Machine-learning estimates, not calculations

With surrogate HSE06, we obtain for N on the O sublattice and interstitial N side by side in β-Ga2O3 (remark: shallow levels aren't counted) a +2/+1 transition level relative to the CBM (downward) of 2.77 eV.
Calculations on P interstitial [+3] in HfZrO4 (Pc) (ordered ferroelectric) with ML-predicted r2SCAN yield an energy barrier for diffusion (excluding formation) of 1.77 eV.
With ML-estimated HSE06, we obtain for the nearest-neighbour configuration of a single Co interstitial and Si occupying one Zr site in monoclinic ZrO2 (P21/c) an energy lowering upon pairing, Si_Zr(0) + Co_i(0) → Si_Zr–Co_i(0) of 1.03 eV.
With surrogate HSE06, we obtain for a vacancy left by a missing S atom as a nearest neighbour of the Zn_W substitutional defect in bulk 2H-WS2 (remark: shallow levels aren't counted) a ε(-1/-2) referenced to the valence band edge of 1.04 eV.
With estimated HSE06, we obtain for Mg substituting for Ca adjacent to the Ga_Ca substitutional defect in fluorite CaF2 (remark: shallow levels aren't counted) a +1/-1 thermodynamic level (from VBM) of 7.19 eV.
Calculations on As substituting for C and F at an interstitial site side by side in 3C-SiC with ML-estimated HSE06 yield a binding energy (positive if they attract) (As_C(+1) + F_i(+1) → As_C–F_i(+2)) of -0.38 eV.
Calculations on the Ca_Ge-Sb_Ge complex in diamond-cubic Ge (Fd-3m) with ML-predicted HSE06 (remark: shallow levels aren't counted) yield a +1/-1 thermodynamic level below the CBM of 0.63 eV.
With ML-predicted HSE06, we obtain for the Mo vacancy beside Ga replacing a Mo atom in molybdenite (MoS2) (P63/mmc) (remark: shallow levels aren't counted) an energy of the 0/-1 transition below the conduction band bottom of 1.15 eV.
With ML-predicted r2SCAN, we obtain for Mn interstitial with charge +1 in orthorhombic Si2N2O an energy barrier for diffusion (excluding formation) of 0.35 eV.
Calculations on Mg at a site normally held by B with the Ti-on-B substitution as its nearest neighbour in h-BN (P63/mmc) with ML-predicted HSE06 (remark: shallow levels aren't counted) yield a transition level above valence band (-1/-2) of 5.33 eV.
Calculations on P in interstitial configuration with charge +1 in quartz-type GeO2 with estimated r2SCAN yield an activation energy for migration of 1.33 eV.
With ML-estimated HSE06, we obtain for one Ge atom in place of a host Ga atom as a nearest neighbour of the Ti_Ga substitutional defect in wurtzite GaN (P63mc) (remark: shallow levels aren't counted) a ε(+2/+1) referenced to the valence band edge of 2.37 eV.
Calculations on a complex of Mn in place of one Al atom and a missing Al atom in w-AlN with estimated HSE06 (remark: shallow levels aren't counted) yield a -1/-2 thermodynamic level (from VBM) of 2.49 eV.
With surrogate HSE06, we obtain for a nearest-neighbor pair of a nickel atom at an interstitial site and calcium at an indium site in zinc-blende InP (remark: shallow levels aren't counted) a transition level below conduction band (+1/0) of 0.73 eV.
Calculations on the nearest-neighbour pair of substitutional Ge on the In site and the Fe_i defect in bixbyite In2O3 with ML-estimated HSE06 yield a binding energy of the pair in charge state +3 of -0.32 eV.
Calculations on Al on Sr's site next to Si on O's site in tetragonal SrTiO3 with ML-predicted HSE06 (remark: shallow levels aren't counted) yield a transition level for +3/+1 relative to the VBM of 2.42 eV.
With estimated r2SCAN, we obtain for interstitial Mn atoms carrying total charge 0 in LiTaO3 (R3c) (rhombohedral) a rate-limiting migration barrier of 0.91 eV.
With estimated HSE06, we obtain for the first-neighbour pair formed by a single Ga atom replacing O and a single Ta atom replacing Al in α-Al2O3 (remark: shallow levels aren't counted) a position of the -2/-3 level above the VBM of 7.75 eV.
With ML-estimated HSE06, we obtain for an extra Na atom between lattice sites in the first coordination shell of the Co interstitial in monoclinic HfO2 (P21/c) a binding energy for E_F pinned at mid-gap of -0.07 eV.
With estimated HSE06, we obtain for a complex of a single Ag atom replacing Si and Ag on the Si sublattice at nearest-neighbour separation in α-quartz SiO2 (P3221) (remark: shallow levels aren't counted) a transition level above valence band (+1/0) of 0.61 eV.
With ML-predicted HSE06, we obtain for interstitial sulfur diffusion in GaP (F-43m) (zinc-blende, charge -2) a rate-limiting migration barrier of 1.09 eV.
With estimated HSE06, we obtain for a nearest-neighbor pair of a Li interstitial and interstitial H in C-type Sc2O3 a neutral binding energy of 3.88 eV.
Calculations on beryllium on the cadmium site next to substitutional scandium on the cadmium sublattice in sphalerite-type CdTe with ML-predicted HSE06 yield a binding energy (positive if they attract) (Fermi level at the conduction band's bottom) of 0.05 eV.
Calculations on a nearest-neighbor pair of a Se_Ge substitution and germanium replacing a silicon atom in zinc-blende SiGe (F-43m) (an ordered alloy) with ML-estimated HSE06 (remark: shallow levels aren't counted) yield a transition level above valence band (+2/+1) of 0.47 eV.
With ML-estimated HSE06, we obtain for S_i carrying total charge -2 in ZnSe (F-43m) (zinc-blende) a migration barrier of 1.15 eV.
With ML-predicted HSE06, we obtain for a complex of substitutional Si on the Sn site and Si substituting for Sn at nearest-neighbour separation in litharge-type SnO a neutral-state association energy of 0.16 eV.
With ML-predicted HSE06, we obtain for a nearest-neighbor pair of a Na interstitial and N on the C site in C (Fd-3m) a pair binding energy at total charge +1 of 0.83 eV.
With estimated HSE06, we obtain for the P_Si-Zr_Hf pair in zircon-type HfSiO4 (remark: shallow levels aren't counted) a -1/-2 thermodynamic level below the CBM of 0.85 eV.
Calculations on Mg at a site normally held by Cu as a nearest neighbour of a single Be atom replacing Cu in cuprite Cu2O with estimated HSE06 yield a charge-neutral pair binding energy of 0.7 eV.
Calculations on the Sc_Ga-H_i pair in In0.5Ga0.5As, with In and Ga in alternate (001) planes (the real alloy is mostly random) with ML-HSE06 yield a binding energy with the Fermi level at the valence band's top of 0.2 eV.
Calculations on the 1NN complex of Mg on the Ti sublattice with Sc occupying one Ti site in rutile (TiO2) with estimated HSE06 (remark: shallow levels aren't counted) yield a ε(-1/-3) above the valence band maximum of 0.63 eV.
Calculations on P on interstitial sites, q = -1 in GaSb (F-43m) (zinc-blende) with ML-estimated r2SCAN yield a diffusion barrier of 0.84 eV.